Approximate values: calculated results with some random noise added.

Evaluating the metastable transition level below conduction band (+1/0) for a complex of a substitutional Pt impurity and a substitutional N impurity (PtSi–NSi) in diamond cubic Si with approximate hybrid DFT (HSE06) gives about 0.6 eV.
Applied to F on O's site next to Hf on Si's site in α-quartz SiO2 (P3221), approximate hybrid DFT (HSE06) gives the metastable transition level below conduction band (+1/0) as about 2.0 eV.
Modelling a complex of a Sr dopant on a La site and a Sr dopant on a La site (SrLa–SrLa) in rhombohedral perovskite AlLaO3 with approximate hybrid DFT (HSE06), one finds that the metastable transition level below conduction band (-1/-2) is about 5.31 eV.
Note that the approximate hybrid DFT (HSE06) metastable transition level below conduction band (-2/-3) for a complex of a Sc dopant on a Hf site and a Mg dopant on a Hf site (ScHf–MgHf) in polar orthorhombic HfO2 (Pca2_1) is about 4.72 eV.
Checked the approximate hybrid DFT (HSE06) metastable transition level below conduction band (+1/0) for a complex of a N dopant on an O site and a N dopant on an O site (NO–NO) in theta-Al2O3 and got about 5.5 eV.
The metastable transition level below conduction band (0/-1) that approximate hybrid DFT (HSE06) assigns to a complex of a P dopant on a Si site and a N dopant on an O site (PSi–NO) in hafnon (HfO4Si) is about -0.08 eV.
This section concerns a complex of a missing P atom and a N dopant on a P site (VP–NP) in zinc blende GaP (remark: N_P–v_P can rearrange into a lower defect), whose metastable transition level below conduction band (+3/+2) in approximate hybrid DFT (HSE06) is about 2.01 eV.
For Ga on Al's site next to Zn on Al's site in α-Al2O3 (R-3c) (remark: some electrons of Ga_Al–Zn_Al(-3) may be the host's own), the metastable transition level below conduction band (-2/-3) expected from approximate hybrid DFT (HSE06) is about 0.3 eV.
Next is a complex of a missing Hf atom and a Nb dopant on a Hf site (VHf–NbHf) in monoclinic HfO2 (remark: Nb_Hf–v_Hf can rearrange into a lower defect), where approximate hybrid DFT (HSE06) puts the metastable transition level below conduction band (-1/-2) at 3.73 eV.
If approximate hybrid DFT (HSE06) is used for N on O's site next to a vacancy of O in anatase TiO2 (I41/amd) (remark: a level of N_O–v_O may be missing), the resulting metastable transition level below conduction band (+3/+2) is 2.15 eV.
The metastable transition level below conduction band (0/-1) that approximate hybrid DFT (HSE06) assigns to a complex of a missing As atom and a N dopant on an As site (VAs–NAs) in zinc blende AsGa (F-43m) (remark: N_As–v_As can rearrange into a lower defect) is 0.70 eV.
We report the approximate hybrid DFT (HSE06) metastable transition level below conduction band (-1/-2) for a complex of Cu at an interstitial site and an Al dopant on a Hf site (Cu_i–Al_Hf) in m-HfO2 as about 0.8 eV.
According to approximate hybrid DFT (HSE06), the metastable transition level below conduction band (-2/-3) for a vacancy of Hf next to interstitial H in HfSiO4 (I41/amd) equals 5.88 eV.
The approximate hybrid DFT (HSE06) prediction for the metastable transition level below conduction band (0/-1) of N on P's site next to S on P's site in zinc-blende GaP (F-43m) (remark: the host may rearrange around N_P–S_P(-1)) is about 0.5 eV.
For reference, the approximate hybrid DFT (HSE06) metastable transition level below conduction band (-1/-2) for a complex of H at an interstitial site and a Si antisite on the Hf site (H_i–Si_Hf) in HfO4Si (I4_1/amd) is 0.05 eV.
Density functional theory with approximate hybrid DFT (HSE06) puts the metastable transition level below conduction band (0/-1) for a complex of an Y dopant on a Hf site and a P dopant on a Si site (YHf–PSi) in zircon-type HfO4Si at about -0.2 eV.
Going by approximate hybrid DFT (HSE06), the metastable transition level below conduction band (-1/-2) for a W dopant on a Hf site (WHf) in ferroelectric orthorhombic HfO2 should be about 1.05 eV.
